Estimates from a network trained on simulations for materials that may not exist (not first-principles results):

We ran ML-r2SCAN on a (100)-oriented orthorhombic CaTe4S9 surface in No. 62 and found that its ionization potential (IP) is 5.8 eV.
We ran an ML model of a dielectric-dependent hybrid + spin-orbit coupling on La0.5Bi0.5Sc0.5In0.5O3/KxNa1−xSbO3 (x = 0.5), coherently strained to (001)-oriented BaZr0.5Ge0.5O3 (remark: this method failed a lab check) and found that its valence band lineup (La0.5Bi0.5Sc0.5In0.5O3 measured from K0.5Na0.5SbO3) is 1.2 eV.
When β-Al0.75In0.5Ga0.75O3/β-(AlxGa1−x)2O3 (x = 0.125), coherently strained to (001)-oriented β-Al0.5Ga1.5O3 is calculated with an ML model of a dielectric-dependent hybrid + spin-orbit coupling (remark: this method failed a lab check), the conduction band lineup (β-Al0.25Ga1.75O3 measured from β-Al0.75In0.5Ga0.75O3) is 0.2 eV.
When TiAgCu2P5 in C2/m is calculated with ML-r2SCAN+rVV10, the E_f is -0.3 eV per atom.
We ran ML-r2SCAN+rVV10 with HSE06 band edges on the BeSe(110) [F-43m]/BN(110) [F-43m] interface, fit 2 and found that its valence band lineup (BeSe measured from BN) is 1.6 eV.
When cubic Sc4Si3N8 in No. 198 is calculated with ML-r2SCAN, the electronic dielectric constant is 6.3.
When orthorhombic Ca2PuCo14Ge14 in No. 44 is calculated with ML-r2SCAN, the predicted energy band gap is 0.0 eV.
We ran ML-r2SCAN+rVV10 with HSE06 band edges on monolayer ZrSe2 on VSe2 (remark: this method failed a lab check) and found that its Φ_Bn is 0.4 eV.
When single-layer Bi2Se3 contacted by VN(100) is calculated with ML-r2SCAN+rVV10, the work of separation without relaxation is 0.6 J/m².
When Tl2CaCr2O8 in P1 is calculated with ML-r2SCAN, the electron band mass is 4 m0.
When In0.1875Al0.75Ga0.0625As/GaAs1−xPx (x = 0.25), coherently strained to (001)-oriented AlAs0.75Sb0.25 is calculated with ML-HSE06 + spin-orbit coupling (remark: this method failed a lab check), the conduction band lineup (GaAs0.75P0.25 measured from In0.1875Al0.75Ga0.0625As) is -0.3 eV.
We ran ML-r2SCAN with HSE06 band edges on a tellurium monovacancy (V_Te) in trigonal KYZr2Te6 in No. 162 (in the growth that favours it most) (remark: further charges may be stable) and found that its formation energy (E_F = E_g/2) is 1.5 eV.